In$_{0.375}$Al$_{0.625}$As$_{0.8125}$P$_{0.1875}$/Cd$_{0.375}$Mg$_{0.625}$S$_{0.3125}$Se$_{0.6875}$ (substrate: InP(110)) by ML-HSE06 + SOC (remark: this method failed a lab check) → electron barrier from the first layer into the second -0.22 eV